Surrogate-model predictions for known or invented materials (not simulated directly)

ML-r2SCAN run on IrGe contact to AlGaN2(0001) finished: interface energy = 1.59 J/m²
ML-r2SCAN run on Pd2B contact to Ge(110) finished: interface energy = 0.29 J/m²
ML-r2SCAN run on PdSb2 contact to 3C-SiC(110) finished: interface energy = 2.27 J/m²
ML-r2SCAN run on Au contact to CdZnTe2(001) finished: interface energy = 0.62 J/m²